Estimates, from a fitted model

# ML-estimated band-gap energy [electron volts]; ML-estimated atomic volume Ω [Å³]
Sc2Se4Sr is 1.81 24.4
Ba0.009Sr0.291Ca0.3MoPb0.4O4 is 3.50 14.25
F6FeSb is 2.61 14.74
Co0.9Fe0.1B2O6 (space group #136) is 2.18 11.71
Cs2SnI5.9Br0.1 is 1.31 44.2
I2Li5O3Sb is 3.84 18.81
Al0.85Ga0.15As0.87Sb0.13 is 1.83 23.5
LaP3S12Sr3 is 3.43 24.4
NaZnBO3 is 3.24 11.28
CaNSe9Ta3 is 0.63 22.9
In0.46Al1.54CdSe4 (space group I-4) is 2.68 26.0
Nd2S4Se2Zn3 is 2.31 22.3
Cs4HgI6 is 3.32 48.9
Cu2Ge0.9Si0.1Se3 is 1.00 21.5
Al2CuGeMg2O8 is 3.40 10.40
Mg0.5Hg0.5S (space group #216) is 2.27 23.6
S0.98Se0.02O2 (space group #96) is 3.80 16.88
BrK3Se is 2.99 37.0
O2S2SiZn2 is 4.39 16.81
BO12Sb3Yb2 is 3.72 12.04
CeMgSO is 1.45 17.34
Co2NbO10Sm3 is 1.88 11.90
CeMg0.25Zn2.75P3 is 0.58 20.0
ordered S0.2Se0.8Sr is 3.78 29.6